## orthorhombic Y11In13 (space group Pnnm)
ML-DFT (r2SCAN) results
formation energy: -0.62 eV per atom

## CaAu2Al (space group Pnma)
ML-DFT (r2SCAN) results
formation energy: -0.73 eV per atom

## CsNp2Cl8 (space group Cmmm)
ML-r2SCAN+rVV10 results
formation energy: -2.32 eV per atom

## monoclinic Mg24ZnCd7Se32 (space group Cm)
ML-r2SCAN+D4 results
formation energy: -1.27 eV per atom

## monoclinic MnCd5Fe2CuBr18 (space group Cc)
ML-r2SCAN+U+rVV10 results
formation energy: -0.89 eV per atom

## rhombohedral ThHf8Se18 (space group R-3m)
ML-r2SCAN+rVV10 results
formation energy: -1.55 eV per atom

## monoclinic MnLa2AlS6 (space group C2/c)
ML-DFT (r2SCAN) results
formation energy: -1.77 eV per atom

## tetragonal Rb10Te3PAu4 (space group I-4)
ML-r2SCANh results
formation energy: -0.76 eV per atom